ML-r2SCAN+rVV10 predicts that K(110) on a BaO-ended BaTiO3(001) (cubic perovskite structure) substrate has a film–substrate separation of 2.98 angstrom.